# A fitted model's guesses for materials that may not exist (not first-principles results)

ML-RPBE run on Au₃Ba₆Zr (001) [P2₁/c, No. 14] finished: adsorption energy of CH3 by RPBE = 0.43 eV